Rough figures, taken from calculations and perturbed at random

Compound; Symmetry; System; Method; Remark; Result
GaN; -; Si interstitial in the +2 charge state, wurtzite; approximate r2SCAN; In r2SCAN a form with the displaced host atom further from the guest, or the host further rearranged, lies up to 0.3 eV below the lowest compact form; energy barrier for diffusion (excluding formation) (within the (0 0 1) plane) 1.48 eV
HfO2; Pca21; interstitially diffusing W [+6], polar orthorhombic; approximate r2SCAN; -; kinetic barrier to long-range diffusion (along [0 0 1]) 2.44 eV
m-ZrO2; -; first-neighbour pair formed by a single O vacancy and C on the O sublattice; approximate HSE06; -; complex binding energy, C_O(-2) + v_O(0) → C_O–v_O(-2) 0.18 eV
α-Ge; -; first-neighbour pair formed by a single N atom replacing Ge and one B atom in place of a host Ge atom; approximate HSE06; -; binding energy associated with B_Ge(-1) + N_Ge(-1) + e⁻ → B_Ge–N_Ge(-3) -0.47 eV
wurtzite AlN; -; Ti on Al's site next to Zr on Al's site; approximate HSE06; -; energy of the +1/0 transition above the valence band top 4.19 eV
silicon; -; first-neighbour pair formed by Au on the Si sublattice and the Na_i defect; approximate HSE06; -; energy lowering upon pairing, Au_Si(-1) + Na_i(+1) + e⁻ → Au_Si–Na_i(-1) 1.2 eV
wurtzite ZnO; -; F on O's site next to Ga on Zn's site; approximate HSE06; -; pair binding energy for a Fermi level at mid-gap -1.57 eV
zinc-blende GaAs; -; Ga atom occupying an As site next to a Li_i interstitial; approximate HSE06; -; complex binding energy for total charge -1 0.92 eV
β-Ga2O3; -; complex of chlorine replacing an oxygen atom and sulfur on the oxygen site; approximate HSE06; Cl_O–S_O(+5) may not be converged; +5/+3 level below the conduction band minimum 3.24 eV
α-Al2O3; -; Ca replacing an Al atom beside Ca replacing an Al atom; approximate HSE06; -; -1/-2 thermodynamic level below the CBM 6.61 eV
bulk hexagonal BN; -; Si on B's site next to Si on B's site; approximate HSE06; -; pair binding energy (Si_B(0) + Si_B(0) → Si_B–Si_B(0)) 0.92 eV
diamond; -; substitutional oxygen on the carbon sublattice next to a vacant carbon site; approximate HSE06; -; transition level above valence band (-1/-2) 4.97 eV
bixbyite In2O3; Ia-3; Zr on In's site next to interstitial H; approximate HSE06; -; binding energy evaluated at mid-gap -0.27 eV
La2O3; -; interstitial As in charge state +3, hexagonal; approximate HSE06; The lowest form's or the saddle's largest moves, in the smaller cell and then in HSE06, add up to over 0.8 Å, so HSE06's value is less sure; migration barrier (within the (0 0 1) plane) 2.04 eV
zinc-blende GaP; -; Te at a site normally held by P adjacent to Si at a site normally held by Ga; approximate HSE06; -; energy gain upon Si_Ga(+1) + Te_P(+1) + 2 e⁻ → Si_Ga–Te_P(0) 1.19 eV
α-quartz SiO2; -; Ge on the Si site beside a C_Si substitution; approximate HSE06; -; (+1/0) level measured from the valence band maximum 0.75 eV